Machine-learning estimates for materials that may not exist (not simulated directly):

ML-HSE06+SOC gives a Si₀.₀₆₂₅Ge₀.₉₀₆₂₅Sn₀.₀₃₁₂₅/Ge₀.₂₅Si₀.₇₅ heterostructure (substrate: Si₀.₅Ge₀.₅(001)) (remark: this method failed a lab check) a conduction-band edge of Si₀.₇₅Ge₀.₂₅ above that of Si₀.₀₆₂₅Ge₀.₉₀₆₂₅Sn₀.₀₃₁₂₅ of -0.43 eV. ML-HSE06+SOC predicts that an In₀.₉₃₇₅Ga₀.₀₆₂₅As₀.₇₅Sb₀.₂₅/In₀.₃₁₂₅Al₀.₅₆₂₅Ga₀.₁₂₅Sb heterostructure (substrate: GaSb(001)) (remark: this method failed a lab check) has a conduction-band edge of In₀.₃₁₂₅Al₀.₅₆₂₅Ga₀.₁₂₅Sb above that of In₀.₉₃₇₅Ga₀.₀₆₂₅As₀.₇₅Sb₀.₂₅ of 1.30 eV. ML-HSE06+SOC predicts that a Ga₀.₇₅Al₀.₂₅As/Al₀.₇₅In₀.₂₅P heterostructure (substrate: GaAs(001)) (remark: this method failed a lab check) has a conduction-band edge of In₀.₂₅Al₀.₇₅P above that of Al₀.₂₅Ga₀.₇₅As of -0.27 eV. ML-HSE06+SOC predicts that In0.3125Al0.6875As/ZnSe0.8125Te0.1875 on GaAs(001) (remark: this method failed a lab check) has a conduction-band edge of ZnSe₀.₈₁₂₅Te₀.₁₈₇₅ above that of In₀.₃₁₂₅Al₀.₆₈₇₅As of -0.15 eV. ML-HSE06+SOC gives a Ga₀.₁₈₇₅In₀.₈₁₂₅P/GaSb₀.₉₃₇₅As₀.₀₆₂₅ heterostructure (substrate: InP(110)) (remark: this method failed a lab check) a conduction-band edge of GaAs₀.₀₆₂₅Sb₀.₉₃₇₅ above that of In₀.₈₁₂₅Ga₀.₁₈₇₅P of 0.42 eV. ML-HSE06+SOC gives an Al₀.₉₃₇₅In₀.₀₆₂₅As/GaSb heterostructure (substrate: InP(001)) (remark: this method failed a lab check) a conduction-band edge of GaSb above that of In₀.₀₆₂₅Al₀.₉₃₇₅As of 0.26 eV. ML-HSE06+SOC predicts that an In₀.₁₂₅Al₀.₃₁₂₅Ga₀.₅₆₂₅As/InSb₀.₁₂₅P₀.₈₇₅ heterostructure (substrate: InP(001)) (remark: this method failed a lab check) has a conduction-band edge of InP₀.₈₇₅Sb₀.₁₂₅ above that of In₀.₁₂₅Al₀.₃₁₂₅Ga₀.₅₆₂₅As of -0.23 eV. ML-HSE06+SOC predicts that an In₀.₁₂₅Al₀.₂₅Ga₀.₆₂₅As/GaSb₀.₃₇₅As₀.₆₂₅ heterostructure (substrate: InP(110)) (remark: this method failed a lab check) has a conduction-band edge of GaAs₀.₆₂₅Sb₀.₃₇₅ above that of In₀.₁₂₅Al₀.₂₅Ga₀.₆₂₅As of 0.08 eV. ML-HSE06+SOC gives a CdTe₀.₉₃₇₅Se₀.₀₆₂₅/CdTe heterostructure (substrate: CdTe(110)) (remark: this method failed a lab check) a conduction-band edge of CdTe above that of CdSe₀.₀₆₂₅Te₀.₉₃₇₅ of 0.10 eV. ML-HSE06+SOC gives a GaAs/Al₀.₆₂₅In₀.₃₇₅P heterostructure (substrate: Al₀.₉₃₇₅Ga₀.₀₆₂₅P(001)) (remark: this method failed a lab check) a conduction-band edge of In₀.₃₇₅Al₀.₆₂₅P above that of GaAs of -0.34 eV. ML-HSE06+SOC gives Al0.8125Ga0.1875As/Ge on Si(110) (remark: this method failed a lab check) a conduction-band edge of Ge above that of Al₀.₈₁₂₅Ga₀.₁₈₇₅As of 0.08 eV. ML-HSE06+SOC predicts that Cd0.75Mg0.25Se/In0.6875Al0.3125P on In0.1875Ga0.8125Sb(001) (remark: this method failed a lab check) has a conduction-band edge of In₀.₆₈₇₅Al₀.₃₁₂₅P above that of Cd₀.₇₅Mg₀.₂₅Se of 0.25 eV. ML-HSE06+SOC predicts that In0.1875Al0.8125As0.125P0.875/In0.3125Al0.6875As0.25P0.75 on InAs(001) (remark: this method failed a lab check) has a conduction-band edge of In₀.₃₁₂₅Al₀.₆₈₇₅As₀.₂₅P₀.₇₅ above that of In₀.₁₈₇₅Al₀.₈₁₂₅As₀.₁₂₅P₀.₈₇₅ of 0.11 eV. ML-HSE06+SOC predicts that an Al₀.₁₂₅Ga₀.₈₇₅As₀.₈₁₂₅P₀.₁₈₇₅/In₀.₃₁₂₅Al₀.₁₂₅Ga₀.₅₆₂₅As heterostructure (substrate: GaAs(001)) (remark: this method failed a lab check) has a conduction-band edge of In₀.₃₁₂₅Al₀.₁₂₅Ga₀.₅₆₂₅As above that of Al₀.₁₂₅Ga₀.₈₇₅As₀.₈₁₂₅P₀.₁₈₇₅ of -0.32 eV. ML-HSE06+SOC gives an Al₀.₅In₀.₅As/GaSb heterostructure (substrate: GaAs₀.₅P₀.₅(110)) (remark: this method failed a lab check) a conduction-band edge of GaSb above that of In₀.₅Al₀.₅As of 0.03 eV. ML-HSE06+SOC predicts that an InP₀.₃₇₅As₀.₆₂₅/In₀.₂₅Al₀.₅₆₂₅Ga₀.₁₈₇₅As₀.₃₁₂₅Sb₀.₆₈₇₅ heterostructure (substrate: InP(001)) (remark: this method failed a lab check) has a conduction-band edge of In₀.₂₅Al₀.₅₆₂₅Ga₀.₁₈₇₅As₀.₃₁₂₅Sb₀.₆₈₇₅ above that of InAs₀.₆₂₅P₀.₃₇₅ of 0.98 eV.